Learned estimates of DFT results for possibly hypothetical materials:

ML-DFT-r2SCAN predicts that the (100) surface of Cu2NiPSe4 (space group P1) has an electron work function of 5.44 eV.
ML-r2SCAN+U predicts that SrCaMnV5O15 (space group P-1) has a compression modulus of 60 GPa.
ML-DFT-r2SCAN gives the (010) surface of Cu4ZnSi2S7 (space group Cc) an IP of 5.16 eV.
ML-r2SCAN+rVV10 predicts that Rb3Sn2GeN3 (space group Pbam, orthorhombic) (evaluated at temperature T = 300 K) has an isotopically pure lattice thermal conductivity of 1.29 W/m·K.
ML-r2SCAN+rVV10 with HSE06 band edges predicts that Gd2O3(110)/CaZn2As2(10-11) (remark: 4f levels left out) has a valence-band edge of Gd2O3 above that of CaZn2As2 of -3.62 eV.
ML-DFT-r2SCAN gives Br in Al at 700 K a Gibbs energy of GB segregation of -1.61 eV.
ML-r2SCAN+rVV10 predicts that Li4Gd2SiGeN6 (space group P-1, triclinic) has a compression modulus of 121 GPa.
ML-RPBE gives the (001) Ac4V3S10 surface (space group I4/mmm, tetragonal) a CO adsorption energy (RPBE) of -0.30 eV.
ML-PBEsol+U predicts that TlPbCuGeO4 (space group P2_1/c, monoclinic) has an ion-clamped dielectric constant of 5.15.
ML-DFT-HSE06 predicts that the point defect O_N in Sn3N4 (space group Fd-3m, cubic) (remark: further charges may be stable) has a trap level E_t − E_v (+/0) of 1.61 eV.
ML-DFT-r2SCAN gives the (110) YVGe surface (space group P4/nmm, tetragonal) a surface energy σ of 1.57 J m-2.
ML-DFT-r2SCAN predicts that the (101) surface of Ca2ZnAs2 (space group Ibam) has an IP of 3.79 eV.
ML-HSE06 with spin–orbit coupling gives the Ga0.5625In0.4375As/Ge0.84375Si0.15625 heterojunction, pseudomorphic on InP(001) (remark: this method failed a lab check) a valence-band edge of In0.4375Ga0.5625As above that of Si0.15625Ge0.84375 of -0.53 eV.
ML-DFT-r2SCAN gives a Nb3V gate on a-ZrO2 (remark: a learned potential made the glass) an unrelaxed work of separation of 3.53 J m-2.
ML-DFT-r2SCAN gives amorphous NiTaPb (atomic ratio Ni:Ta:Pb = 76:14:10) (remark: a learned potential made the glass) a mass density (ρ) of 11.31 g/cc.
ML-r2SCAN+rVV10 predicts that the (11-23) surface of MnSn6Te8 (space group R-3) has a surface energy σ of 0.32 J m-2.